Learned estimates of DFT results for known or invented materials (not simulated directly):

amorphous Sn33Ga27Zn21Sb19 oxide by ML-r2SCAN+rVV10 (remark: a learned potential made the glass) => formation energy E_f -1.76 eV/atom
amorphous Si56P22Zr22 oxide by ML-r2SCAN+rVV10 (remark: a learned potential made the glass) => formation energy E_f -2.97 eV/atom
melt-quenched amorphous tantalum-cobalt-tungsten (81 at.% Ta, 12 at.% Co and 7 at.% W) by ML-DFT (r2SCAN) (remark: a learned potential made the glass) => formation energy E_f 0.14 eV/atom
glassy La28.1Hf5.7Ge4.2O62 by ML-r2SCAN+rVV10 (remark: a learned potential made the glass) => formation energy E_f -3.53 eV/atom
glassy Si30.6Sr4.2O65.3 by ML-r2SCAN+rVV10 (remark: a learned potential made the glass) => formation energy E_f -3.02 eV/atom
glassy germanium-selenium-sulfur (28 at.% Ge, 69 at.% Se and 3 at.% S) by ML-r2SCAN+rVV10 (remark: a learned potential made the glass) => formation energy E_f -0.16 eV/atom
glassy Si37.1W4.1O3.5N55.3 by ML-r2SCAN+rVV10 (remark: a learned potential made the glass) => formation energy E_f -1.13 eV/atom
(TiO$_2$)$_{0.773}$(Ta$_2$O$_5$)$_{0.227}$ glass by ML-r2SCAN+rVV10 (remark: a learned potential made the glass) => formation energy E_f -3.18 eV/atom